Q: What does ML-r2SCAN+rVV10 give for amorphous Ni92B8 oxide (remark: a learned potential made the glass)?
A: The E_form is -1.42 eV/atom.